Machine-learning estimates, not calculations

When the $\mathrm{Nb_{Hf}}$–$\mathrm{Li_{i}}$ complex in monoclinic hafnium dioxide [P2$_1$/c, No. 14] is calculated with ML-predicted HSE06 (remark: shallow levels aren't counted), the transition level above valence band (+1/0) is 4.15 eV.

When the $\mathrm{Cl_{Si}}$–$\mathrm{Ti_{Si}}$ complex in 4H-silicon carbide is calculated with estimated HSE06 (remark: shallow levels aren't counted), the transition level above valence band (0/-1) is 2.41 eV.

We ran ML-HSE06 on the $\mathrm{Si_{Ga}}$–$\mathrm{Cu_{i}}$ complex in beta-gallia (remark: shallow levels aren't counted) and found that its transition level above valence band (+2/0) is 3.7 eV.

When the $\mathrm{Re_{Si}}$–$\mathrm{V_{Si}}$ complex in α-quartz silicon dioxide [P3$_2$21, No. 154] is calculated with ML-estimated HSE06 (remark: shallow levels aren't counted), the transition level above valence band (-2/-3) is 5.85 eV.

We ran ML-HSE06 on the $\mathrm{O_{N}}$–$\mathrm{Se_{N}}$ complex in aluminum nitride (remark: shallow levels aren't counted) and found that its transition level above valence band (+2/0) is 4.29 eV.